Estimated by a model fitted to DFT

Calculations on cubic SrTl (100) on top of tetragonal Cu2CdSnS4 (001) with estimated r2SCAN+rVV10 (remark: this method failed a lab check: work of separation) yield a work of separation W_sep of 2.38 J/m2.